Rough figures, taken from calculations and perturbed at random

At the approximate r2SCAN level, F_O + V_O complex in the +1 charge state in Al2O3 [C2/m] (θ-phase) (remark: At the highest saddle the closed shell isn't the lowest electronic state) shows a hopping barrier for long-range diffusion (along [0 1 0]) of 3.38 eV.

At the approximate r2SCAN level, interstitial Cl, q = +1 in GeO2 [P42/mnm] (rutile) shows a migration energy (along [0 0 1]) of 0.58 eV.

According to approximate HSE06, migration of interstitial Fe in BN [F-43m] (zinc-blende, charge 0, unpaired electrons: 2) has a rate-limiting migration barrier (in all three dimensions) of 0.94 eV.

At the approximate HSE06 level, N migration by the vacancy mechanism in ZnSe [F-43m] (zinc-blende, on Se's site, paired with a vacancy of Se, charge -1) shows a migration barrier (in all three dimensions) of 3.23 eV.

At the approximate HSE06 level, the interstitial Fe atom in charge state +2 in AlN [P63mc] (wurtzite) (remark: At the highest saddle the closed shell isn't the lowest electronic state; If the spin changes on the way, to 4 unpaired electrons, the barrier in r2SCAN could be as low as 1.30 eV; In HSE06 the form with 4 unpaired electrons is 0.10 eV lower, and its own barrier is 1.11 eV; If the spin changes on the way, to 2 unpaired electrons, the barrier in r2SCAN in the smaller cell could be as low as 1.97 eV) shows a rate-limiting migration barrier (within the (0 0 1) plane) of 3.47 eV.

According to approximate r2SCAN, the Sn interstitial with charge 0 in orthorhombic Si2N2O has a rate-limiting migration barrier (along [0 0 1]) of 0.94 eV.